Estimates, from a fitted model

compound | ML-estimated highest zone-center phonon frequency [cm⁻¹]
Hg7BiO12, 633
K3Cd3CO3F7, 1017
calcium zinc copper sulfide Ca0.74Zn0.26CuS2, 378
iron nickel rhodium oxide Fe3Ni2RhO8, 665
CuFeP2O7, 1188
CsInO2, 584
C5Co4Ge3, 798
mercury rhenium oxide Hg2Re2O7, 750
KFe(TeO4)2, 854
KCuP2, 448
manganese thallium sulfide MnTlS3, 400
cubic lithium nickel gallium oxide Li2Ni3GaO8 (Fd-3m), 654
La-In-Pb compound La4In2Pb, 152
trigonal K2SnC6N6 (P-31m), 2230
NiPTe3, 417
V16H8F2Cs2O2, 1159